These calculated values have been blurred a little, so none is exact.

Checked the approximate r2SCAN (VASP, relaxed) electron Schottky barrier shift Δφ_Bn for Si-site P at the junction of amorphous Ti0.50(Si,Ge)0.50 with Si0.5Ge0.5 (wide sample no. 3, plane 5, site no. 3, local environment: 1 Ge, 3 Si) and got about -0.34 eV.
The table lists the approximate PBE0 E_b (> 0 is attractive) for Al_{Y}× + N_{O}′ ⇌ (Al_{Y}–N_{O})′ for a nitrogen–aluminum defect pair (NO–AlY) in bixbyite yttrium(III) oxide as about 0.5 eV.
Approximate hybrid DFT (HSE06) predicts the E_seg (relative to bulk In0.25Ga0.75N) for B in place of Ga or In at the interface of In0.25Ga0.75N on GaN(0001) (2.85×10¹⁴ per cm²) to be about -0.04 eV.
Approximate hybrid DFT (HSE06) charge-state transition level (+1/-1) under the CBM for a strontium–niobium defect pair (SrZr–NbZr) in baddeleyite (zirconium oxide) (remark: the host may rearrange around Nb_Zr–Sr_Zr(+1)): 4.30 eV.
For a gallium–gallium defect pair (GaAl–GaAl) in α-aluminium oxide (R-3c) (remark: some electrons of Ga_Al–Ga_Al(-2) may be the host's own; some electrons of Ga_Al(-2) may be the host's own), the E_b (> 0 is attractive) for Fermi energy at the conduction band edge expected from approximate hybrid DFT (HSE06) is -1.87 eV.
